1. Ce2Sc5Al3Sb4Pt4 (space group I4/mmm, no. 139): ML-r2SCAN rms Fermi velocity ⟨v_F²⟩^(1/2) 2.97 ×10⁵ m/s
2. MgSO4 (space group Pnma, no. 62): ML-r2SCAN hole mass parallel to the c-axis 6.7 m_e
3. Ti4GeC3 MAX phase: ML-r2SCAN shear wave velocity 5.33 km/s
4. RaSr2Bi2 (space group P-3m1), at 300 K: ML-r2SCAN+rVV10 lattice thermal conductivity 1.58 W/(m K)
5. NpNbO6 (space group C2/m, no. 12): ML-r2SCAN + SOC linear-in-k valence-band spin-splitting parameter 0.0000 eV Å
6. CsBaSb (space group R-3m, no. 166): ML-r2SCAN+rVV10 me* (DOS) 0.73 m_e
7. Ba6Al2S (space group R-3): ML-r2SCAN ε2 at 5 eV excluding the intraband (Drude) term 3.03
8. Sr2Ti4Zn4TeO13 (space group Cmcm): ML-r2SCAN + SOC linear-in-k valence-band spin-splitting parameter 0.0000 eV Å